Estimates for ideal, clean interfaces

Crystal  Theory  Remark  Work of separation [J/m²]
cubic Rb₂TeCl₆(100) with a hexagonal Co(101̄1) overlayer  ML-estimated r2SCAN+rVV10  this method failed a lab check: work of separation  0.46